film of TiB2(0001) [P6/mmm] on CsS(101) [Immm], coincidence cell 3 by ML-r²SCAN+rVV10 (remark: this method failed a lab check) => ideal work of separation (W_sep) 1.45 J/m2
film of AlPO4(0001) [P3121] on Fe3Al(111) [Fm-3m] by ML-r²SCAN+rVV10 (remark: this method failed a lab check) => ideal work of separation (W_sep) 2.60 J/m2